A fitted model's guesses (not first-principles results):

## As2Se3 (010) (P21/c) with a HgCdTe2 (001) (P-4m2) [zincblende (100)] overlayer, lattice match 2
ML-r2SCAN+rVV10 with HSE06 band edges results
valence offset (film less substrate): 0.7 eV

## Ta (110)–1L GaSe interface
ML-r2SCAN+rVV10 results
unrelaxed work of separation: 4.2 J/m²